# ML estimates

Li2BaPt [Pmmn] was studied in ML-r2SCAN meta-GGA, where its bulk over shear modulus equals 2.21. Ca9H8MnO8 [P-1] was studied in ML-r2SCAN+rVV10, where its bulk over shear modulus equals 1.58. W3Ir2Co4Zn2Mn2 [I4/mmm] was studied in ML-r2SCAN meta-GGA, where its bulk over shear modulus equals 2.16. Co6Y12Si [Im-3] was studied in ML-r2SCAN meta-GGA, where its bulk over shear modulus equals 1.70. AgMnTaS4 [Imma] was studied in ML-r2SCAN meta-GGA, where its bulk over shear modulus equals 3.62. Fe3Ga7V9Sr2 [P4/nmm] was studied in ML-r2SCAN meta-GGA, where its bulk over shear modulus equals 1.42. SnZrYC [P63mc] was studied in ML-r2SCAN meta-GGA, where its bulk over shear modulus equals 1.49. Zr5AlZn3 [P63/mcm] was studied in ML-r2SCAN meta-GGA, where its bulk over shear modulus equals 2.05. Ni2La2O5 [Pnma] was studied in ML-r2SCAN meta-GGA, where its bulk over shear modulus equals 2.64. Ba14PrHf7Mn2Rh14 [Immm] was studied in ML-r2SCAN meta-GGA, where its bulk over shear modulus equals 2.40. Within ML-r2SCAN meta-GGA, MgCoAuAg [F-43m] is found to have a bulk over shear modulus of 2.94. VNb4MgO12 [P1] was studied in ML-r2SCAN+U, where its bulk over shear modulus equals 1.96. Sn10H15P3OS [C2] was studied in ML-r2SCAN+rVV10, where its bulk over shear modulus equals 1.95. Y4FeU8 [Pmm2] was studied in ML-r2SCAN meta-GGA, where its bulk over shear modulus equals 1.66. Within ML-r2SCAN meta-GGA, Au2MnV [P4/mmm] is found to have a bulk over shear modulus of 2.85. Bi3Ti4Hf4Sb [I-42m] was studied in ML-r2SCAN meta-GGA, where its bulk over shear modulus equals 2.25. Within ML-r2SCAN meta-GGA, Au3GaBa2Ge4 [P-4m2] is found to have a bulk over shear modulus of 2.61. Pd2Bi4CoFeO12 [Cmce] was studied in ML-r2SCAN+U, where its bulk over shear modulus equals 2.38. Ag3Mg2Si [Cmmm] was studied in ML-r2SCAN meta-GGA, where its bulk over shear modulus equals 2.79. Within ML-r2SCAN meta-GGA, Ru2Sb3Ag [Pm] is found to have a bulk over shear modulus of 2.28. Y2MnNiO6 [R-3] was studied in ML-r2SCAN+U, where its bulk over shear modulus equals 2.35. Within ML-r2SCAN meta-GGA, La12Y12Zr9ZnPd2 [C2] is found to have a bulk over shear modulus of 1.92. Within ML-r2SCAN meta-GGA, In7Al4Eu2F [Pca21] is found to have a bulk over shear modulus of 2.07. Within ML-r2SCAN meta-GGA, Au4TiLa [P4/mmm] is found to have a bulk over shear modulus of 3.57.